Learned estimates of DFT results for materials that may not exist (not calculations).

ML-RPBE run on hexagonal NpNb6Sn6 (space group P6/mmm, #191), (0001) facet finished: adsorption energy of OH by RPBE = -1.40 eV
ML-r²SCAN+rVV10 run on amorphous Al49Te27Hf24 oxide (remark: a learned potential made the glass) finished: formation energy = -2.74 eV/atom
ML-HSE06 + SOC run on In0.75Al0.25As/In0.4375Al0.5625As heterojunction (substrate: GaAs(001)) (remark: this method failed a lab check) finished: hole barrier from the first layer into the second = 0.28 eV
ML-r2SCAN run on Sc15WN8 (space group Imm2) finished: predicted band gap = 0.00 eV
ML-r2SCAN run on orthorhombic LaAgAu2 (space group Pmmn, #59) finished: bulk modulus = 84 GPa
ML-HSE06 run on amorphous Y–Si–Sr–O (14.7 at.% Y, 13.1 at.% Si, 11.9 at.% Sr and 60.2 at.% O) (remark: a learned potential made the glass) finished: predicted gap with tail states = 5.21 eV
ML-r2SCAN run on orthorhombic VMnB3 (space group Cmcm, #63) finished: plasma frequency = 3.24 eV
ML-r2SCAN run on hexagonal NaNb7V6Sn2W6C15 (space group P63/mcm, #193) finished: predicted band gap = 0.00 eV
ML-r²SCAN+rVV10 run on monolayer Bi2Te3 on Os(0001) finished: unrelaxed work of separation = 1.92 J/m²
ML-r²SCAN+rVV10 run on tetragonal Ba2PrAsS2 (space group I4/mmm, #139), at 300 K finished: isotopically pure lattice thermal conductivity = 3.6 W/(m K)
ML-r2SCAN run on a-SiO2/(Cs,Ca)O_x/a-HfO2 (Cs:Ca = 75:25 in the interlayer) (remark: a learned potential made the glass; this method failed a lab check; the HfO2 is largely crystalline) finished: threshold shift = -1.981 V
ML-r²SCAN+rVV10 with HSE06 band edges run on rhombohedral WMo3S8 (space group R3m, #160), molybdenum vacancy (V(Mo)), in the growth that favours it most (remark: further charges may be stable) finished: formation energy with Fermi level in mid gap = 3.96 eV